Estimated by a model fitted to DFT

Pm-3m Ti3AlN(110) on Pm-3m YZn(110) / estimated r²SCAN+rVV10 / work of separation 3.02 J/m²
hexagonal Ti(0001) on TaN(101̄0) (P6̄m2) / estimated r²SCAN+rVV10 / work of separation 4.68 J/m²
B₂₇-TiB(001) on WC-type ZrTe(101̄0) / estimated r²SCAN+rVV10 / work of separation 1.56 J/m²
B2 ErMg(100) on sulvanite-type Cu₃TaTe₄(100) / estimated r²SCAN+rVV10 (remark: this method failed a lab check: work of separation) / work of separation 1.93 J/m²
tetragonal Ti₄O₅(100) on scheelite CaWO₄(101) / estimated r²SCAN+rVV10 (remark: this method failed a lab check: work of separation) / work of separation 1.1 J/m²
tetragonal MoSi₂(110) on rhombohedral Bi₄Te₃(101̄4) / estimated r²SCAN+rVV10 (remark: this method failed a lab check: work of separation) / work of separation 1.4 J/m²
α-MoGe₂(101) on tetragonal Cu₂ZnGeSe₄(103) / estimated r²SCAN+rVV10 (remark: this method failed a lab check: work of separation) / work of separation 1.32 J/m²
Pnma YAlO3(100) on C2/c BiVO4(010) / estimated r²SCAN+rVV10 / work of separation 1.57 J/m²
rutile RuO₂(100) on β-Mo₂N(001) / estimated r²SCAN+rVV10 / work of separation 3.47 J/m²
orthorhombic ScGe(111) on tetragonal Mo₂B(101) / estimated r²SCAN+rVV10 / work of separation 3.45 J/m²
CsCl-type SmRh(100) on orthorhombic SrRuO₃(010) / estimated r²SCAN+rVV10 / work of separation 4.9 J/m²
tetragonal Ti₅Se₄(110) on hexagonal La(0001) / estimated r²SCAN+rVV10 / work of separation 1.77 J/m²
A15 Nb₃Au(100) on chalcopyrite CuBS₂(101) / estimated r²SCAN+rVV10 (remark: this method failed a lab check: work of separation) / work of separation 2.71 J/m²
fcc Ag(100) on monoclinic TaSb₂(201̄) / estimated r²SCAN+rVV10 / work of separation 1.55 J/m²
orthorhombic CaBr₂(010) on tetragonal MgH₂(110) / estimated r²SCAN+rVV10 / work of separation 0.63 J/m²
hexagonal Zr₅Al₃C(101̄0) on cubic ZnAl₂O₄(110) / estimated r²SCAN+rVV10 (remark: this method failed a lab check: work of separation) / work of separation 2.24 J/m²
trigonal GeO₂(011̄1) on SiO₂(100) (I4̄2d) / estimated r²SCAN+rVV10 / work of separation 3.51 J/m²
P63/mmc Co(10-11) on P-3m1 BaMg2Bi2(10-11) / estimated r²SCAN+rVV10 (remark: this method failed a lab check: work of separation) / work of separation 1.5 J/m²
monoclinic ZrS₃(001) on cubic YNiBi(110) / estimated r²SCAN+rVV10 / work of separation 1.05 J/m²
orthorhombic InS(100) on PbFCl-type CaHBr(001) / estimated r²SCAN+rVV10 / work of separation 0.23 J/m²
rhombohedral MoB₂(101̄4) on hcp Os(0001) / estimated r²SCAN+rVV10 / work of separation 4.37 J/m²
orthorhombic YGe(010) on rhombohedral NaHoS₂(0001) / estimated r²SCAN+rVV10 (remark: this method failed a lab check: work of separation) / work of separation 0.9 J/m²
rhombohedral CuInO₂(011̄2) on monoclinic SrGa₄O₇(110) / estimated r²SCAN+rVV10 / work of separation 1.1 J/m²
tetragonal MoO₂(101) on antifluorite Li₂O(111) / estimated r²SCAN+rVV10 (remark: this method failed a lab check: work of separation) / work of separation 1.27 J/m²
Pm-3m NdB6(111) on Fm-3m Co2MnSi(111) / estimated r²SCAN+rVV10 / work of separation 3.14 J/m²
rhombohedral Bi₂Se₃(0001) on α-BaCu₂S₂(101) / estimated r²SCAN+rVV10 / work of separation 0.46 J/m²
hexagonal Ti₂InN(0001) on tetragonal Ir₃Si(101) / estimated r²SCAN+rVV10 / work of separation 6.33 J/m²
I-42d CuInSe2(110) on R-3m KPrS2(10-14) / estimated r²SCAN+rVV10 / work of separation 0.51 J/m²
Im-3m Cs(100) on I4/mmm ZrAl3(001) / estimated r²SCAN+rVV10 / work of separation 0.64 J/m²
fcc Co(110) on orthorhombic BaCeO₃(001) / estimated r²SCAN+rVV10 (remark: this method failed a lab check: work of separation) / work of separation 1.89 J/m²
rhombohedral LaAlO₃(112̄0) on monoclinic Lu₂WO₆(001) / estimated r²SCAN+rVV10 / work of separation 2.28 J/m²
cubic MgAg(111) on cubic ZrRh₃(111) / estimated r²SCAN+rVV10 / work of separation 2.9 J/m²